Surrogate-model predictions

1. zinc-blende InP, single P atom replacing In directly beside Ga at a site normally held by P: estimated HSE06 (remark: shallow levels aren't counted) E_C − ε(+1/0) 0.82 eV
2. monoclinic HfO2, Li substituting for Hf next to a Cu atom at an interstitial site: surrogate HSE06 (remark: shallow levels aren't counted) 0/-1 thermodynamic level below the CBM 4.13 eV
3. monoclinic Ga2O3, 1NN complex of Cl at a site normally held by O with the Cd-on-Ga substitution: ML-predicted HSE06 (remark: shallow levels aren't counted) distance of the +1/0 level below the conduction band 3.65 eV
4. α-quartz GeO2 (P3121), 1NN complex of a single Ni interstitial with P on the Ge sublattice: ML-HSE06 (remark: shallow levels aren't counted) ε(+1/-1) measured down from the conduction band edge 0.61 eV
5. bixbyite In2O3, O_In substitutional defect immediately neighbouring a vacancy left by a missing In atom: ML-HSE06 (remark: shallow levels aren't counted) distance of the -1/-2 level below the conduction band 0.58 eV
6. cubic Sc2O3 (Ia-3), interstitial H atom and an extra Co atom between lattice sites on neighbouring sites: estimated HSE06 (remark: shallow levels aren't counted) charge transition level (+4/+3) below the conduction band minimum 4.82 eV
7. Si2N2O (Cmc21), 1NN complex of W occupying one Si site with the As_O substitutional defect: ML-predicted HSE06 (remark: shallow levels aren't counted) charge transition level (0/-1) below the conduction band minimum 2.55 eV
8. bixbyite Y2O3, nearest-neighbor pair of a N atom at an interstitial site and an extra, interstitial Cl atom: ML-HSE06 (remark: shallow levels aren't counted) transition level below conduction band (0/-1) 2.66 eV
9. rutile SnO2 (P42/mnm), Ga on Sn's site next to Na on Sn's site: ML-estimated HSE06 (remark: shallow levels aren't counted) ε(0/-1) measured down from the conduction band edge 1.82 eV
10. zinc-blende BAs, nitrogen atom at an interstitial site beside gallium at a boron site: estimated HSE06 (remark: shallow levels aren't counted) E_C − ε(0/-1) 1.1 eV
11. CaF2 (Fm-3m), nearest-neighbour configuration of Ga occupying one Ca site and substitutional Sn on the Ca site: ML-HSE06 (remark: shallow levels aren't counted) depth of the +1/-1 level below the CBM 2.4 eV
12. 4H-SiC, Sc on Si's site next to Zn on Si's site: estimated HSE06 (remark: shallow levels aren't counted) 0/-1 level below the conduction band minimum 2.76 eV